Estimates, from a fitted model

# ML-estimated enthalpy of formation [eV atom⁻¹]; ML-estimated volume per atom V₀ [Å³/atom]; ML-estimated highest optical phonon frequency [wavenumbers]
EuBr₃ (europium tribromide) is -2.0 30.1 180
C₅O₆ is -0.70 13.27 2300
Ga₅Mo is -0.14 17.51 300
TiSiO₄ (titanium orthosilicate) is -3.2 10.76 1000
Au₂Hf is -0.60 18.02 150
CaGe₂MgO₆ is -2.6 11.73 880
CoI₃ is -0.26 33.9 220
Ca7TaSi2Ge6 is -0.61 23.2 370
AgLaO₂ is -2.4 19.25 570
CSN is 0.50 17.87 2500
CsSeTl is -0.8 38.1 140
HoPSe₄ is -1.0 26.2 450
ZrFe is -0.19 16.30 220
Ce₄O₁₅Y₆ is -3.9 15.16 570
NZn₃ is 0.02 13.75 450
FGa is -1.8 15.95 330
Al₂IrMg is -0.68 15.52 390
K3NbSeO7 is -2.0 16.05 880
Br₆In₂LaNa is -1.5 32.3 180
Na2Nb3H17 is -0.08 8.81 2000
RbHgBr3 is -1.2 34.9 190
Cu₂O₄Si is -1.8 10.56 950
SbTe is -0.12 31.7 160
AuCu₃S₂ is -0.21 16.72 350
NbPd2 is -0.37 15.30 220
OsSc is -0.46 16.53 260
CuH₆O₇Se is -1.0 9.42 3200
As₅La is -0.59 24.0 260
CaPO5H3 is -2.2 10.31 2900
Y₃Zn₄ (R3̄) is -0.45 21.9 190
LiScH4 is -0.52 8.54 1500
Zr3Mn3NiF20 is -3.4 15.21 650